Surrogate-model predictions for materials that may not exist (not first-principles results):

1. Zn0.125Cd0.875S0.125Se0.875/InP on InP(001): ML-HSE06 + spin-orbit coupling (remark: this method failed a lab check) conduction band offset Ec(InP) − Ec(Zn0.125Cd0.875S0.125Se0.875) 0.26 eV
2. GaAs0.4375Sb0.5625/InAs on InP(110): ML-HSE06 + spin-orbit coupling (remark: this method failed a lab check) conduction band offset Ec(InAs) − Ec(GaAs0.4375Sb0.5625) -0.59 eV
3. Al0.3125Ga0.6875As/Ge on Si(001): ML-HSE06 + spin-orbit coupling (remark: this method failed a lab check) conduction band offset Ec(Ge) − Ec(Al0.3125Ga0.6875As) -0.04 eV
4. In0.1875Al0.125Ga0.6875As0.625P0.375/GaP0.625Sb0.375 heterojunction on In0.3125Ga0.6875As(110): ML-HSE06 + spin-orbit coupling (remark: this method failed a lab check) conduction band offset Ec(GaP0.625Sb0.375) − Ec(In0.1875Al0.125Ga0.6875As0.625P0.375) 0.29 eV
5. InAs/InAs0.8125P0.1875 on InAs(110): ML-HSE06 + spin-orbit coupling (remark: this method failed a lab check) conduction band offset Ec(InAs0.8125P0.1875) − Ec(InAs) 0.06 eV
6. In0.5Al0.1875Ga0.3125As/GaAs0.5Sb0.5 heterojunction on InAs0.4375P0.5625(001): ML-HSE06 + spin-orbit coupling (remark: this method failed a lab check) conduction band offset Ec(GaAs0.5Sb0.5) − Ec(In0.5Al0.1875Ga0.3125As) 0.25 eV
7. MgSe0.625Te0.375/In0.0625Al0.9375As0.4375P0.5625 heterojunction on In0.0625Ga0.9375As(001): ML-HSE06 + spin-orbit coupling (remark: this method failed a lab check) conduction band offset Ec(In0.0625Al0.9375As0.4375P0.5625) − Ec(MgSe0.625Te0.375) -0.37 eV
8. Al0.625Ga0.375As0.75Sb0.25/Al0.25Ga0.75As0.5P0.5 heterojunction on GaAs(110): ML-HSE06 + spin-orbit coupling (remark: this method failed a lab check) conduction band offset Ec(Al0.25Ga0.75As0.5P0.5) − Ec(Al0.625Ga0.375As0.75Sb0.25) 0.15 eV
9. In0.625Al0.25Ga0.125As/Hg0.5625Zn0.4375S heterojunction on AlP(001): ML-HSE06 + spin-orbit coupling (remark: this method failed a lab check) conduction band offset Ec(Hg0.5625Zn0.4375S) − Ec(In0.625Al0.25Ga0.125As) -0.61 eV
10. In0.5Al0.125Ga0.375As/AlAs0.375Sb0.625 heterojunction on GaAs0.3125Sb0.6875(110): ML-HSE06 + spin-orbit coupling (remark: this method failed a lab check) conduction band offset Ec(AlAs0.375Sb0.625) − Ec(In0.5Al0.125Ga0.375As) 0.95 eV
11. ZnO/Al0.0625Ga0.9375N heterojunction on In0.125Ga0.875N(0001): ML-HSE06 + spin-orbit coupling (remark: this method failed a lab check) conduction band offset Ec(Al0.0625Ga0.9375N) − Ec(ZnO) 0.38 eV
12. Mg0.125Zn0.875O/In0.1875Al0.8125N on GaN(10−10): ML-HSE06 + spin-orbit coupling (remark: this method failed a lab check) conduction band offset Ec(In0.1875Al0.8125N) − Ec(Mg0.125Zn0.875O) 0.46 eV